amorphous Mo45Sc40B15 oxynitride with 40% N by ML-r²SCAN+rVV10 (remark: a learned potential made the glass) => formation energy -2.24 eV/atom
amorphous Te42Al41Ti17 oxide by ML-r²SCAN+rVV10 (remark: a learned potential made the glass) => formation energy -2.25 eV/atom